However they are worded, all statements below give machine-learned estimates of the named method's results, not calculations or measurements. Some random noise has been added.

In the estimated HSE description of Sb on La's site next to Y on La's site in rhombohedral LaAlO3 (R-3c), the binding energy (positive if they attract) (between neutral defects) is 0.43 eV.
The estimated r²SCAN data give the dopant segregation energy (positive if the dopant prefers the semiconductor interior to every interface site) for the Ru_i defect at the CaSi (CrB type)/Si(110) interface (remark: an idealized interface) as -1.7 eV.
In the estimated HSE description of the vanadium interstitial neighboring a substitutional Se atom in germanium, the binding energy (positive if they attract) (between neutral defects) is about 1.8 eV.
Modelling B at an interstitial site neighboring Fe at an interstitial site (B_i–Fe_i) in cubic cadmium telluride with estimated HSE, one finds that the E_bind (positive = bound) for neutral defects is 3.3 eV.
Within the estimated HSE approximation, the pairing energy (neutral defects, positive = bound) for a vacancy of Si next to Sr on Ge's site in zinc-blende SiGe (F-43m, an ordered alloy) takes the value 3.3 eV.
In estimated r²SCAN, the interfacial segregation energy associated with interstitial Mn at the plane of contact between Pb and SiGe(100) (remark: an idealized interface) is -1.1 eV.
Question: For manganese at an interstitial site complexed with boron at an interstitial site in alpha-alumina (R-3c), what is the association energy (> 0 is attractive) for neutral pair from neutral constituents in estimated HSE? Answer: about 2.3 eV.
The predicted interfacial segregation energy (energy at the preferred interface site, taking the semiconductor interior as zero) for the Co interstitial at the Pt3Ga (relaxed from COD 1523390)/Si(100) interface (remark: an idealized interface), using estimated r²SCAN, is -1.76 eV.
